Surrogate-model predictions

Ti₂N(111) covered by Pd₃Sn(100) / ML-estimated r2SCAN+rVV10 / work of separation (WoS): 4.41 J/m2
Pt₅Se₄(001) covered by Ti₅Si₄(101) / ML-estimated r2SCAN+rVV10 / work of separation (WoS): 2.43 J/m2